A fitted model's guesses for materials that may not exist:

K$_2$Mg$_2$Si$_2$O$_7$ in P$\bar{3}$1m was studied in ML-DFT (r2SCAN) (remark: without LO-TO splitting), where its highest optical phonon frequency at Γ equals 987 cm-1. Within ML-hybrid DFT (HSE06), potassium on the barium site (K$_{Ba}$) in BaMg$_2$Sb$_2$ in I4/mmm (remark: further charges may be stable) is found to have an acceptor ionization energy (0/-) of 0.00 eV. monolayer SnS2 on TiN(110) was studied in ML-r2SCAN+rVV10 with HSE06 band edges (remark: this method failed a lab check), where its n-type barrier height equals 0.42 eV. Within ML-DFT (r2SCAN), the RaGeN$_2$ (010) surface in Cmce is found to have a valence band maximum below the vacuum level of 1.83 eV. Within ML-r2SCAN with hybrid band edges, the Zr$_{0.6}$Pr$_{0.4}$O$_{1.8}$/4H-SiC heterojunction (remark: a learned potential made the glass; this method failed a lab check; 4f levels left out) is found to have a CBO (Zr$_{0.6}$Pr$_{0.4}$O$_{1.8}$ relative to 4H-SiC) of 0.28 eV. Within ML-OFR2, Li$_4$ScPd$_3$ in Immm is found to have an E$_f$ of -0.47 eV atom⁻¹. Within ML-DFT (r2SCAN), a WC contact to diamond(001) is found to have an interface energy per unit area of 5.07 J/m^2. the rhombohedral KPrS$_2$(0001)/orthorhombic Rb$_2$PtS$_2$(001) interface was studied in ML-r2SCAN+rVV10 (remark: this method failed a lab check), where its work of separation per unit area equals 0.96 J/m^2. the HgSe$_2$ (01$\bar{1}$) surface in P$\bar{1}$ (from the bulk band edges) was studied in ML-hybrid DFT (HSE06), where its valence band maximum below the vacuum level equals 5.53 eV. Within ML-r2SCAN+rVV10, CaAl2ZnIn in I4/mmm is found to have a ħω_p of 4.67 eV. BaAgSbSe$_3$ in Cmcm was studied in ML-r2SCAN+rVV10, where its bulk modulus B equals 46.9 GPa. a Ca$_5$Ag$_3$ contact to ZnS(110) was studied in ML-DFT (r2SCAN), where its interface energy per unit area equals -2.52 J/m^2. C30H22Co2N4O10 in P-1 was studied in ML-r2SCAN+rVV10, where its estimated band gap equals 1.61 eV. Within ML-r2SCAN+rVV10 with HSE06 band edges, a ZrTe$_2$ contact to SnO monolayer (remark: this method failed a lab check) is found to have an n-type barrier height of 2.71 eV. the HfMg$_3$Ga$_9$Ni$_9$Mo (010) surface in Cmcm was studied in ML-DFT (r2SCAN), where its surface formation energy equals 1.27 J/m^2. Within ML-DFT (r2SCAN), Al$_2$O$_3$ with a CoCr metal gate, with 2 O/nm² at the interface (remark: a learned potential made the glass; this method failed a lab check) is found to have a metal gate effective work function of 4.45 eV. Within ML-r2SCAN with HSE06 band edges, a NiAs contact to GaN(000$\bar{1}$) (remark: this method failed a lab check) is found to have an n-type barrier height of 1.39 eV. GeMo$_2$N$_4$ in Aea2 was studied in ML-r2SCAN, quasi-harmonic to first order, where its average linear CTE at 300 K (r2SCAN) equals 4.3 ppm/K. BiGaO3/PbHf0.5Ge0.5O3 on Ba0.5Ca0.5TiO3(001) was studied in an ML model of a dielectric-dependent hybrid+SOC (remark: this method failed a lab check), where its CBO (PbHf$_{0.5}$Ge$_{0.5}$O$_3$ relative to BiGaO$_3$) equals -0.14 eV. the Ta$_3$CSb (021) surface in Cmcm was studied in an ML model of the study of adsorption in HSE06 (starting from r2SCAN's structures), where its HSE06 adsorption energy of H$_2$O equals -0.91 eV. Te$_{75}$Sb$_{25}$ glass was studied in ML-r2SCAN+rVV10 (remark: a learned potential made the glass), where its energy of formation ΔE$_f$ equals 0.05 eV atom⁻¹. Tl$_{12}$Bi$_4$Te$_2$Se$_{13}$S$_3$ in P4$_2$mc was studied in ML-DFT (r2SCAN), where its electron effective mass equals 0.276 m₀. a NiTe$_2$ contact to InSe monolayer was studied in ML-r2SCAN+rVV10 with HSE06 band edges (remark: this method failed a lab check), where its n-type barrier height equals 0.55 eV. V$_{11}$Ta in P$\bar{6}$m2 was studied in ML-DFT (r2SCAN), where its estimated band gap equals 0.00 eV.